# Machine-learning estimates for real and hypothetical materials

Q: What does ML-r2SCAN+rVV10 give for monoclinic AgPuCl₅ [C2/c, No. 15]?
A: The effective mass of holes is 3.3 m_0.

Q: What does ML-DFT-r2SCAN give for cubic Fe₇Ni₈Ge₈ [F4̄3m, No. 216]?
A: The Drude plasma energy ħΩ_p is 3.50 eV.